| Crystal | Space group | Method | Heat capacity per unit mass at constant volume and 298 K [kJ/(kg K)] |
|---|---|---|---|
| orthorhombic Y₃Co₄Ge₄ | Immm, #71 | ML-r²SCAN | 0.326 |
| triclinic As₂Cl₄ | P-1, #2 | ML-r2SCAN+rVV10 | 0.479 |
| monoclinic Zr₃InSi₆N₁₃ | C2/m, #12 | ML-r²SCAN | 0.495 |
| trigonal MgIr₂O₆ | P321, #150 | ML-r²SCAN | 0.320 |
| orthorhombic Co₃MnTe₄ | Pmn2₁, #31 | ML-r2SCAN+rVV10 | 0.254 |
| monoclinic Co₆CuAg₄O₁₄ | P2/c, #13 | ML-r2SCAN+U | 0.425 |
| Ca2PtAlO6 | P21/c | ML-r²SCAN | 0.478 |
| orthorhombic BaCoO₂H | Cmcm, #63 | ML-r2SCAN+U | 0.389 |
| ZnPt2O6 | P-31m | ML-r2SCAN+U | 0.306 |
| monoclinic V₂O₄F | Cc, #9 | ML-r2SCAN+U | 0.692 |
| monoclinic CaSnO₂ | P2₁/m, #11 | ML-r2SCAN+rVV10 | 0.429 |
| Mo2C | P-3m1 | ML-r²SCAN | 0.289 |
| MgNb2Ir3Sb3 | Cc | ML-r²SCAN | 0.183 |
| monoclinic LaGeN₂ | C2/c, #15 | ML-r²SCAN | 0.337 |
| CrCuC | C2 | ML-r²SCAN | 0.459 |
| orthorhombic VZnO₃ | Pnma, #62 | ML-r2SCAN+U | 0.579 |
| triclinic C₁₄H₁₃N₃O₇ | P-1, #2 | ML-r²SCAN | 1.05 |
| triclinic Ni(HF₂)₃ | P-1, #2 | ML-r2SCAN+U | 0.919 |
| monoclinic In₂MoO₅ | Cc, #9 | ML-r2SCAN+U | 0.384 |
| tetragonal CrMnIrO₆ | P4₂nm, #102 | ML-r2SCAN+U | 0.404 |
| triclinic Li₃Mg₃Mn₆Cu₂O₁₇ | P-1, #2 | ML-r2SCAN+U | 0.692 |
| monoclinic Ca₅TeS₄ | C2/m, #12 | ML-r²SCAN | 0.509 |
| cubic MnZn₃ | Pm-3m, #221 | ML-r²SCAN | 0.378 |
| orthorhombic Ba₄Y₆O₁₃ | Iba2, #45 | ML-r²SCAN | 0.378 |